Predictions of a model fitted to DFT for possibly hypothetical materials (not first-principles results):

[ML-r2SCAN+rVV10] P63/mmc PtSb(10-10) on P-4m2 AlInAs2(100) [zincblende (110)], fit 4: shortest distance across the interface = 2.53 Å
[ML-r2SCAN+rVV10] P3221 SiO2(10-10) on P-3m1 Er2O2Se(0001): shortest distance across the interface = 1.64 Å
[ML-r2SCAN+rVV10] orthorhombic La₂TiO₅(100)/trigonal Nd₂O₂Se(011̄1) interface: shortest distance across the interface = 2.13 Å
[ML-r2SCAN+rVV10] Fm-3m CaF2(111) on R-3 Y6WO12(10-11): shortest distance across the interface = 2.16 Å
[ML-r2SCAN+rVV10] cubic CeO₂(111)/cubic CdTe(110) interface: shortest distance across the interface = 2.24 Å
[ML-r2SCAN+rVV10] trigonal MgCl₂(0001)/hexagonal SrAgP(101̄2) interface: shortest distance across the interface = 3.16 Å
[ML-r2SCAN+rVV10] cubic CoSi(100)/cubic LaPt₂(111) interface, coincidence cell 2: shortest distance across the interface = 2.37 Å
[ML-r2SCAN+rVV10] Cc Cu2SnS3(010) on P42/nmc ZrO2(100): shortest distance across the interface = 1.97 Å
[ML-r2SCAN+rVV10] Fm-3m TbAs(100) on P-3m1 Sb2Te(0001): shortest distance across the interface = 3.09 Å
[ML-r2SCAN+rVV10] cubic NaCl(110)/monoclinic Ta₂O₅(100) interface: shortest distance across the interface = 2.32 Å
[ML-r2SCAN+rVV10] monoclinic La₂Si₂O₇(001)/orthorhombic SrZrO₃(010) interface: shortest distance across the interface = 2.11 Å
[ML-r2SCAN+rVV10] hexagonal Ta₂GaC(0001)/cubic CsPbBr₃(110) interface: shortest distance across the interface = 2.59 Å
[ML-r2SCAN+rVV10] Pm-3m Cu3Au(100) on P3221 SiO2(10-10), fit 3: shortest distance across the interface = 1.89 Å
[ML-r2SCAN+rVV10] rhombohedral BaTiF₆(112̄0)/cubic ZrIr₃(111) interface: shortest distance across the interface = 2.17 Å
[ML-r2SCAN+rVV10] Fm-3m Cu(111) on R-3m NiBr2(0001): shortest distance across the interface = 2.82 Å
[ML-r2SCAN+rVV10] orthorhombic SrV₂O₆(001)/rock-salt KF(100) interface: shortest distance across the interface = 2.20 Å
[ML-r2SCAN+rVV10] cubic FeNi₃(111)/tetragonal HfO₂(100) interface: shortest distance across the interface = 2.00 Å
[ML-r2SCAN+rVV10] β-W(110)/hexagonal BeO(112̄0) interface: shortest distance across the interface = 2.13 Å
[ML-r2SCAN+rVV10] delafossite PtCoO₂(011̄2)/monoclinic HfSe₃(001) interface: shortest distance across the interface = 2.64 Å
[ML-r2SCAN+rVV10] cubic MgAg(100)/cubic TiRu(111) interface: shortest distance across the interface = 2.58 Å
[ML-r2SCAN+rVV10] cubic Xe(100)/tetragonal ScVO₄(100) interface: shortest distance across the interface = 3.39 Å
[ML-r2SCAN+rVV10] I-42m Cu2CdSnS4(001) on Fm-3m CdO(100): shortest distance across the interface = 2.01 Å
[ML-r2SCAN+rVV10] tetragonal Nb₄O₅(100)/delafossite PtCoO₂(011̄2) interface: shortest distance across the interface = 1.97 Å
[ML-r2SCAN+rVV10] cubic TaN(100)/stannite Cu₂CdSnTe₄(001) interface: shortest distance across the interface = 2.26 Å